Estimates, from a fitted model

For each compound: ML-estimated band gap [eV]; ML-estimated ΔH_f [eV/atom]; ML-estimated hardness [GPa]
HgSb6S8I4 = 1.82 -0.30 0.75
barium aluminum bismuth sulfide Ba2AlBiS5 = 2.26 -1.6 2.16
EuNiOS = 0.90 -1.9 3.86
Hf0.97Ta0.03Zr2Se6 = 0.97 -1.5 1.69
NaGaSe2 = 2.93 -1.0 1.31
Rb4S3.6SnO0.4 = 2.85 -1.3 0.94
SnCu2GeSe4 = 1.22 -0.32 2.33
calcium gallium nitride Ca3Ga2N4 = 2.90 -0.9 9.4
SrCs4(BO3)2 = 4.39 -2.4 2.66
Ge0.8Si0.2Te = 0.70 -0.20 1.40
copper indium chromium selenide CuIn0.86Cr0.14Se2 = 1.15 -0.50 2.14
Eu2PbC2S6O = 2.20 -1.1 1.95
sodium thallium sulfide Na1.92Tl0.08S = 2.48 -1.2 0.88
vanadium tungsten sulfide V0.01W0.99S2 = 2.04 -0.9 7.0
TiCuCl2O = 1.59 -1.8 2.48
K1.95Rb0.05SiO3 = 5.96 -2.7 3.09